Neural-network predictions for known or invented materials.

| formula | functional | remark | result |
|---|---|---|---|
| BaTiO3/K0.5Ag0.5TaO3 on SrTiO3(001) | an ML model of a dielectric-dependent hybrid with spin–orbit coupling | this method failed a lab check | valence band offset ΔE<sub>v</sub> (positive if lower in K<sub>0.5</sub>Ag<sub>0.5</sub>TaO<sub>3</sub>) 0.10 eV |
| La0.5Y0.5Al0.5In0.5O3/BiAl0.25Sc0.75O3 heterojunction on SrTiO3(001) | an ML model of a dielectric-dependent hybrid with spin–orbit coupling | this method failed a lab check | valence band offset ΔE<sub>v</sub> (positive if lower in BiAl<sub>0.25</sub>Sc<sub>0.75</sub>O<sub>3</sub>) -1.22 eV |
| β-Al1.5In0.25Ga0.25O3/β-AlGaO3 on β-Al1.5Ga0.5O3(001) | an ML model of a dielectric-dependent hybrid with spin–orbit coupling | this method failed a lab check | valence band offset ΔE<sub>v</sub> (positive if lower in β-AlGaO<sub>3</sub>) -0.09 eV |
| junction between SrSnO<sub>3</sub> and Ba<sub>0.5</sub>Sr<sub>0.5</sub>HfO<sub>3</sub>, (001) orientation, at the in-plane lattice constant of NdScO<sub>3</sub> | an ML model of a dielectric-dependent hybrid with spin–orbit coupling | this method failed a lab check | valence band offset ΔE<sub>v</sub> (positive if lower in Ba<sub>0.5</sub>Sr<sub>0.5</sub>HfO<sub>3</sub>) -0.21 eV |